Estimates for ideal, clean interfaces

Compound	Theory	Remark	Ideal work of separation [J/m^2]
P6/mmm ZrB2(10-11) on P63/mmc NiSb(10-10)	ML-estimated r²SCAN+rVV10	-	1.61
Im-3m Mo(100) on P63mc CdS(11-20)	ML-estimated r²SCAN+rVV10	this method failed a lab check: work of separation	2.34
face-centered cubic aluminum(100)/trigonal SrZn2P2(10-11) junction	ML-estimated r²SCAN+rVV10	this method failed a lab check: work of separation	0.75
I41/amd Mo2N(100) on P4/nmm PbClF(001)	ML-estimated r²SCAN+rVV10	this method failed a lab check: work of separation	0.77
orthorhombic platinum digermanide (010)/tetragonal trinickel phosphide (100) junction	ML-estimated r²SCAN+rVV10	-	2.47
V(110) on MgTiO3(10−14) (ilmenite structure)	ML-estimated r²SCAN+rVV10	this method failed a lab check: a work of adhesion's change between two substrates	2.21
cubic magnesium silicide (110)/cubic zinc diselenide (110) junction	ML-estimated r²SCAN+rVV10	-	1.64
Im-3m V(110) on Fm-3m Co2MnSi(110)	ML-estimated r²SCAN+rVV10	-	5.29
Cmcm Fe3Al2Si4(010) on Pnnm Pd2B(101)	ML-estimated r²SCAN+rVV10	-	3.02
zirconium carbide (110)/lead(001) interface	ML-estimated r²SCAN+rVV10	this method has passed no lab check, and failed one on pairs that react	2.13
trigonal silver subfluoride (10-10)/cubic ZrRh3(110) junction	ML-estimated r²SCAN+rVV10	-	3.05
cubic Ba3SnO(100)/cubic zirconium oxysulfide (110) junction	ML-estimated r²SCAN+rVV10	this method failed a lab check: work of separation	1.52
rutile-type iridium oxide (100)/trigonal BaMg2P2(0001) junction	ML-estimated r²SCAN+rVV10	this method failed a lab check: work of separation	1.7
P-421c Pd4Se(100) on P63/mmc Hf(0001)	ML-estimated r²SCAN+rVV10	-	5.04
R-3m PtTe(0001) on R-3c Al2O3(01-12)	ML-estimated r²SCAN+rVV10	this method failed a lab check: work of separation	0.48
cubic MgPd(110)/orthorhombic strontium pyrotantalate (010) junction	ML-estimated r²SCAN+rVV10	this method failed a lab check: work of separation	0.88
hexagonal hafnium(0001)/cubic boron phosphide (110) junction	ML-estimated r²SCAN+rVV10	this method failed a lab check: work of separation	3.63
cubic niobium carbide (100)/hexagonal ZrNi3(10-10) junction	ML-estimated r²SCAN+rVV10	-	3.14
Cmcm TaB(010) on Pnnm CaBr2(110)	ML-estimated r²SCAN+rVV10	this method failed a lab check: work of separation	0.81
rhombohedral LiRhO2(0001)/cubic silicon(110) junction	ML-estimated r²SCAN+rVV10	-	0.97
tetragonal Ti4O5(100)/tetragonal tin(110) junction	ML-estimated r²SCAN+rVV10	-	1.69
P4/nmm AgLaOS(001) on I-4 ZnGa2Se4(001)	ML-estimated r²SCAN+rVV10	-	2.03
NaCl-type thorium monophosphide (100)/hexagonal manganese arsenide (10-10) junction	ML-estimated r²SCAN+rVV10	-	1.27
B2 LiTl(110)/cubic Nb3Al2C(100) junction	ML-estimated r²SCAN+rVV10	-	2.04
L12 NbRh3(100)/MAX-phase Zr2InN(0001) junction	ML-estimated r²SCAN+rVV10	-	5.55
rhombohedral antimony(0001)/tetragonal Ba4As2O(110) junction	ML-estimated r²SCAN+rVV10	this method failed a lab check: work of separation	0.38
tetragonal CdZnTe2(001) [zincblende (100)]/cubic SnF3(100) junction	ML-estimated r²SCAN+rVV10	-	0.46
tetragonal diplatinum silicide (112)/cubic potassium oxide (110) junction	ML-estimated r²SCAN+rVV10	this method failed a lab check: work of separation	1.51
hexagonal Hf5Ge3(10-10)/cubic aluminum phosphide (110) junction	ML-estimated r²SCAN+rVV10	this method failed a lab check: work of separation	2.61
P-3m1 Ti2O(10-10) on P3121 GeO2(10-11)	ML-estimated r²SCAN+rVV10	this method failed a lab check: work of separation	4.13
hexagonal magnesium(0001)/tetragonal lanthanum oxyfluoride (101) junction	ML-estimated r²SCAN+rVV10	this method failed a lab check: work of separation	0.61
Mo-terminated trimolybdenum silicide (001)/CuZn(110) interface	ML-estimated r²SCAN+rVV10	this method has passed no lab check, and failed one on pairs that react	3.09